Estimates, from a fitted model

For each compound: ML-estimated band gap [eV]; ML-estimated formation energy [eV/atom]; ML-estimated Debye temperature Θ_D [K]; ML-estimated highest zone-centre phonon frequency [cm⁻¹]; ML-estimated linear thermal expansion coefficient [10⁻⁶/K]
LaPbClO2 = 3.6, -2.58, 230, 513, 15
BiPRh = 0.65, -0.41, 320, 387, 9
LiNb0.9Ta0.1O3 = 3.9, -2.80, 520, 873, 14
AlTl3In2Se4S2 = 1.9, -0.67, 160, 422, 10
Al0.58Ga0.42As = 2.1, -0.53, 360, 374, 5.2
Tb4NS3Cl3 = 3.1, -2.40, 260, 506, 14
RbYSiS4 = 3.6, -1.67, 240, 551, 18
Fm-3m Tm3NbO7 = 3.9, -3.67, 430, 869, 9